Estimated by a model fitted to DFT

tetragonal AgLaOS (001)/tetragonal PrOI (001) stack | surrogate r²SCAN+rVV10 | interface separation energy: 0.51 J/m2
hexagonal NbN (10-11)/1T-PtTe2 (0001) stack | surrogate r²SCAN+rVV10 | interface separation energy: 1.94 J/m2
rhombohedral Ba3Nb2O8 (0001)/cubic PbSe (100) stack | surrogate r²SCAN+rVV10 | interface separation energy: 0.42 J/m2
orthorhombic LiB3O5 (100)/ferroelectric orthorhombic HfO2 (110) stack | surrogate r²SCAN+rVV10 | interface separation energy: 1.65 J/m2
hexagonal HfB2 (10-11)/orthorhombic Ru2Si (010) stack | surrogate r²SCAN+rVV10 | interface separation energy: 4.37 J/m2
Au (001)–HfC (001) (rock salt type) interface | surrogate r²SCAN+rVV10 (remark: this method has passed no lab check, and failed one on pairs that react) | work of interfacial separation per unit area: 1.99 J/m2
WC-type ZrTe (10-10)/tetragonal V3B2 (201) stack | surrogate r²SCAN+rVV10 | interface separation energy: 1.54 J/m2
orthorhombic Pd3B (001)/B2 TbMg (110) stack | surrogate r²SCAN+rVV10 | interface separation energy: 3.41 J/m2
hexagonal Ti2InN (0001)/cubic LaN (100) stack | surrogate r²SCAN+rVV10 (remark: this method failed a lab check: work of separation) | interface separation energy: 2.34 J/m2
cubic LaB6 (111)/hexagonal La (0001) stack | surrogate r²SCAN+rVV10 | interface separation energy: 2.21 J/m2
orthorhombic TiSi (110)/tetragonal TaO2 (100) stack | surrogate r²SCAN+rVV10 | interface separation energy: 1.72 J/m2
CrB-type TaB (111)/orthorhombic Pd3B (001) stack | surrogate r²SCAN+rVV10 | interface separation energy: 4.13 J/m2